{"formula": "Ca5Sc4Bi2O14(110)", "sg": "#76", "xc": "ML-r2SCAN", "surface energy σ [J m⁻²]": 1.0}
{"formula": "YPd3 on In2AsP(110)", "xc": "ML-r2SCAN with HSE06 band edges", "remark": "this method failed a lab check", "n-type barrier height [eV]": -0.1}
{"formula": "Mo2Pd(001)", "sg": "#2", "xc": "ML-r2SCAN", "vacuum work function [eV]": 4.6}
{"formula": "Cr2Pt9In", "sg": "#123", "xc": "ML-r2SCAN", "estimated energy band gap [eV]": 0.0}
{"formula": "AcYO4", "sg": "#63", "xc": "ML-HSE06", "estimated energy band gap [eV]": 4.8}
{"formula": "K4FeO4", "sg": "#161", "xc": "ML-HSE06", "optical permittivity ε_opt": 2.9}
{"formula": "BeZnSi2As4", "sg": "#121", "case": "T = 300 K", "xc": "ML-r2SCAN", "lattice thermal conductivity without isotope scattering [W/m·K]": 48}
{"formula": "InErO2(OH)2(010)", "sg": "#6", "xc": "ML-r2SCAN+rVV10", "surface energy σ [J m⁻²]": 1.2}
{"formula": "MgNiGe", "sg": "Pnma", "xc": "ML-r2SCAN", "remark": "without LO-TO splitting", "highest Γ-point phonon frequency [1/cm]": 288}
{"formula": "Ti2Cu3 on AlP(110)", "xc": "ML-r2SCAN", "energy per unit interface area [J m⁻²]": 0.1}
{"formula": "W7SiAl4N4", "sg": "#186", "xc": "ML-r2SCAN", "shear modulus [GPa]": 136}
{"formula": "barium oxide(10-12)", "sg": "#194", "case": "from the bulk band edges", "xc": "ML-HSE06", "E_vac − E_VBM [eV]": 3.7}
{"formula": "InxGa1−xAs (x = 0.25)/In0.125Al0.125Ga0.75As heterojunction on a (110) GaAs substrate", "xc": "ML-HSE06 + SOC", "remark": "this method failed a lab check", "VBO (In0.25Ga0.75As relative to In0.125Al0.125Ga0.75As) [eV]": 0.1}
{"formula": "YAlCr4InSn2", "sg": "P212121", "xc": "ML-r2SCAN+rVV10", "shear modulus [GPa]": 54}
{"formula": "GdAlGa(0001)", "sg": "#194", "xc": "ML-r2SCAN", "surface energy σ [J m⁻²]": 1.3}
{"formula": "Nb6CrRu5", "sg": "#65", "xc": "ML-r2SCAN", "formation enthalpy [eV atom⁻¹]": -0.2}